Estimated by a model fitted to DFT

[ML-predicted r²SCAN+rVV10] Be(0001)/ScF3(100) interface (remark: this method failed a lab check: work of separation): W_sep = 0.5 J m-2
[ML-predicted r²SCAN+rVV10] shcherbinaite-structured V2O5(001) covered by Al(111) (remark: this method failed a lab check: a work of adhesion's change between two substrates): W_sep = 2.5 J m-2
[ML-predicted r²SCAN+rVV10] Ti5Si3(10-11)/MgB2(10-10) interface: W_sep = 5.01 J m-2
[ML-predicted r²SCAN+rVV10] ScB2(10-11)/TmAu(110) interface: W_sep = 2.53 J m-2
[ML-predicted r²SCAN+rVV10] P3121 IrGe4(0001) on Fd-3m LaRu2(111): W_sep = 2.86 J m-2
[ML-predicted r²SCAN+rVV10] R-3m Bi4Se3(0001) on Pm-3m VRh3(100): W_sep = 2.75 J m-2
[ML-predicted r²SCAN+rVV10] I4/mcm Cr5B3(101) on I41/amd SrCu2O2(101) (remark: this method failed a lab check: work of separation): W_sep = 2.54 J m-2
[ML-predicted r²SCAN+rVV10] rhombohedral LaAlO3(10-14)/Sr3BiN(110) interface: W_sep = 1.03 J m-2